Estimated by a model fitted to DFT

compound  theory  work of separation [J/m²]
YFeO3(001) on top of Si3Ge(112) [diamond structure (110)]  ML-estimated r²SCAN+rVV10  2.43
C2/m CoGe(001) on P4/mbm Mo3B2(100)  ML-estimated r²SCAN+rVV10  4.71
ZnGa2O4(100) on top of Sr2In2O5(100)  ML-estimated r²SCAN+rVV10  3.49
PbBrF(001) on top of Si(110)  ML-estimated r²SCAN+rVV10  0.38